Estimated by a model fitted to DFT

With estimated r²SCAN+rVV10, we obtain for a film of Fd-3m ZrW2(110) on Pnma GdGaO3(100) (remark: this method failed a lab check: work of separation) an interfacial work of separation of 2.99 J/m^2.
Calculations on a film of P42/mnm MoO2(101) on Fd-3m LiGa(110) with estimated r²SCAN+rVV10 yield an interfacial work of separation of 1.91 J/m^2.
With estimated r²SCAN+rVV10, we obtain for a film of Fm-3m Rh(111) on Pm-3m NdHg(111) an interfacial work of separation of 3.57 J/m^2.
With estimated r²SCAN+rVV10, we obtain for a film of R-3 BaSnF6(01-12) on Pbcn MgNb2O6(010) an interfacial work of separation of 0.73 J/m^2.
Calculations on a film of Fm-3m PaN(100) on I41/amd Mo2N(001) with estimated r²SCAN+rVV10 yield an interfacial work of separation of 2.9 J/m^2.
Calculations on a film of P63/mmc MoS2(0001) on P2/c YTaO4(001) with estimated r²SCAN+rVV10 yield an interfacial work of separation of 0.32 J/m^2.
Calculations on a film of Pm-3m BaMoO3(110) on P63/mmc Mg(0001) with estimated r²SCAN+rVV10 yield an interfacial work of separation of 1.29 J/m^2.
Calculations on a film of P-6m2 MoP(0001) on P63/mmc Ti2InN(0001) with estimated r²SCAN+rVV10 yield an interfacial work of separation of 5.18 J/m^2.